* β-Ga1.5Al0.5O3/β-AlGa0.5In0.5O3 heterojunction on a (−201) β-Al0.25Ga1.75O3 substrate: an ML model of a dielectric-dependent hybrid + SOC (remark: this method failed a lab check) valence band offset ΔE_v (positive if lower in β-AlIn0.5Ga0.5O3) -0.3 eV
* Ba0.5Pb0.5Hf0.75Ti0.25O3/NaTa0.5Sb0.5O3 on SrTiO3(001): an ML model of a dielectric-dependent hybrid + SOC (remark: this method failed a lab check) valence band offset ΔE_v (positive if lower in NaTa0.5Sb0.5O3) 1.4 eV